Values estimated by a neural network

formula, symmetry, case, theory, remark, result
NbNi3 on AlGaN2(000-1), -, -, ML-r²SCAN with HSE06 band edges, this method failed a lab check, electron barrier 2.05 eV
SrSm2PtO5, P4/mbm, "Zr_{Sm}, in the growth limit that most favours this defect", ML-r²SCAN with HSE06 band edges, further charges may be stable, formation energy with Fermi level in mid gap 2.35 eV
polar orthorhombic hafnia-type ZrO2(110)/Al3Sc(111) interface, -, -, ML-r²SCAN+rVV10, this method failed a lab check, work of separation 1.53 J/m²
Y2PtZrO6, Cm, -, ML-DFT (r2SCAN), -, mean electron mass 1.09 m_e
amorphous Ti21B68O11 (mass density 2.383 g cm⁻³), -, -, ML-r²SCAN+rVV10, a learned potential made the glass, formation energy -0.66 eV/atom
amorphous Ge49As33Te18, -, -, ML-r²SCAN+rVV10, a learned potential made the glass, Young's modulus 43.5 GPa
1L GeS/CoSi2(111) interface, -, -, ML-r²SCAN+rVV10 with HSE06 band edges, this method failed a lab check, electron barrier 1.29 eV
LiCrTiO4, P4122, -, ML-r²SCAN+U and HSE06, -, static permittivity 15.6
BaScCuTe3, Cmcm, -, ML-DFT (r2SCAN), -, energy of formation -1.38 eV/atom
Y2PtCuAl4, Amm2, -, ML-DFT (r2SCAN), -, plasma frequency 3.36 eV
oxygen in copper at 500 K, -, -, ML-DFT (r2SCAN), -, free energy of segregation to grain boundaries -0.87 eV
Ta7Ti14ZnMoRu9, P21/m, -, ML-DFT (r2SCAN), -, plasma frequency 3.00 eV